{"compound": "BiBaO₂Br", "space_group": "Cmcm", "method": "ML-r2SCAN meta-GGA", "linear pressure coefficient of Eg [meV/GPa]": -1}
{"compound": "barium cadmium selenide (Ba₂CdSe₃)", "space_group": "Pnma", "method": "ML-r2SCAN+rVV10", "linear pressure coefficient of Eg [meV/GPa]": -5}